Learned estimates of DFT results (not calculations):

perovskite TmGaO3 by ML-DFT-r2SCAN → ionic permittivity 15.3